- orthorhombic La$_{2}$AlSbO$_{7}$ (Imma): ML-r2SCAN+U and HSE06 birefringence δ 0.029
- KTe2At5 (I4/mcm): ML-HSE06 birefringence δ 0.876
- Nb4Cd3HgO14 (P4/mbm): ML-r2SCANh, of the electrons alone, at long wavelengths birefringence δ 0.018
- monoclinic samarium pyrosilicate (Sm$_{2}$Si$_{2}$O$_{7}$) (C2/m): ML-r2SCAN and HSE06 birefringence δ 0.057
- triclinic Y$_{4}$Bi$_{2}$O$_{9}$ (P1): ML-r2SCAN birefringence δ 0.070
- monoclinic V$_{3}$Cr$_{2}$FeW$_{2}$O$_{16}$ (C2): ML-HSE06 birefringence δ 0.118
- GaF3 (R-3c): ML-HSE06 birefringence δ 0.008
- Y2O2Se (P-3m1): ML-HSE06 birefringence δ 0.010
- monoclinic CsYBeSe$_{3}$ (Cm): ML-r2SCAN and r2SCAN+rVV10 birefringence δ 0.220
- monoclinic tantalum oxide phosphate (TaO(PO$_{4}$)) (Cc): ML-r2SCAN, of the electrons alone, at long wavelengths birefringence δ 0.114
- triclinic K$_{3}$AcLa$_{2}$GeC$_{2}$S$_{12}$ (P1): ML-HSE06 birefringence δ 0.165
- CsCa2TiSnN5 (I-4m2): ML-r2SCAN birefringence δ 0.135
- AlInO6W (P-31c): ML-r2SCAN birefringence δ 0.144
- BaCr2O7 (P21): ML-r2SCAN birefringence δ 0.112
- KP (P212121): ML-HSE06 birefringence δ 0.528
- orthorhombic Y$_{3}$AsO$_{6}$ (Cmc2$_{1}$): ML-HSE06 birefringence δ 0.057
- Zn2Ta2O7 (Fd-3m): ML-HSE06, of the electrons alone, at long wavelengths birefringence δ 0.000
- monoclinic AgTi$_{2}$(AsO$_{4}$)$_{3}$ (P2$_{1}$/c): ML-HSE06 birefringence δ 0.062
- monoclinic TaB$_{6}$PtSe$_{4}$O (P2$_{1}$/c): ML-HSE06 birefringence δ 0.544
- trigonal Ca$_{2}$LaTa$_{2}$NbF$_{21}$ (P31m): ML-HSE06 birefringence δ 0.006
- cubic LiSr$_{4}$Ta$_{3}$O$_{12}$ (Im$\bar{3}$m): ML-r2SCAN birefringence δ 0.020
- orthorhombic CdGaON (Pca2$_{1}$): ML-HSE06 birefringence δ 0.070
- monoclinic LiCeV$_{4}$O$_{12}$ (C2/c): ML-r2SCAN+U and HSE06 birefringence δ 0.090
- orthorhombic CsSrAsO$_{3}$ (Fdd2): ML-r2SCANh, of the electrons alone, at long wavelengths birefringence δ 0.062